Estimates for ideal, clean interfaces

## delafossite PtCoO2 (01-12) on cubic GaAs (110)
ML-predicted r2SCAN+rVV10 results
remark: this method failed a lab check: work of separation
work of separation: 1 J/m2

## orthorhombic Cu3Ge (001) on orthorhombic ScGe (111)
ML-predicted r2SCAN+rVV10 results
work of separation: 2 J/m2